These calculated values have been blurred a little, so none is exact.

The short answer is that the approximate r2SCAN+rVV10 work of separation for rhenium(0001) in contact with dimolybdenum nitride (001) (anti-anatase type) is 4.4 J/m².
We report the approximate r2SCAN top of the highest hop in which the guest moves for C migration by the vacancy mechanism in BeO (P63mc, wurtzite, on O's site, paired with a vacancy of O, charge 0) as about 1.7 eV.
The value we adopt for the approximate HSE06 transition level below conduction band (-1/-3) of the B_Si–V_O pair in orthorhombic disilicon dinitride oxide (Cmc21, #36) (remark: the host may rearrange around B_Si–v_O(-3); B_Si–v_O(-3) may not be converged; at or just beyond a band edge in HSE06) is -0.2 eV.
We report the approximate r2SCAN with HSE06 band edges electron barrier for the TiGa3/aluminum nitride (10-10) interface (remark: this method failed its lab check) as 2.2 eV.
Applied to the Ru (21-30) grain boundary (structure 2) with C at interstitial site 1, approximate r2SCAN gives the segregation energy per defect as -1.2 eV.
When Zr on Ga's site next to a vacancy of Ga in β-Ga2O3 (C2/m) (remark: the host may rearrange around Zr_Ga–v_Ga(+1); Zr_Ga–v_Ga can rearrange into a lower defect) is treated with approximate HSE06, the transition level above valence band (+1/0) is about 1.4 eV.
Going by approximate HSE06, the binding energy (positive if they attract) (between neutral defects) for the Al_Ti–Na_Sr pair in tetragonal strontium titanium oxide (remark: sensitive to the host's soft mode; the perfect host can distort, which the reference lacks; the host may rearrange around Al_Ti–Na_Sr(0)) should be 0.94 eV.
Within the approximate r2SCAN approximation, the activation energy of diffusion for Au-vacancy-assisted migration of Au-site Ta in gold takes the value about 2.04 eV.
System: the La_Hf–V_O pair in monoclinic hafnium dioxide (remark: at or just beyond a band edge in HSE06); functional: approximate PBE0; transition level below conduction band (-2/-3): 0.4 eV.
With exchange and correlation described by approximate HSE06, the segregation energy (from the interior of In0.25Ga0.75N) for Mn in place of Ga or In at the interface of In0.25Ga0.75N on GaN(0001) (2.85×10¹⁴ per cm²) (remark: a nearly equal site gives another shift) is 0.05 eV.
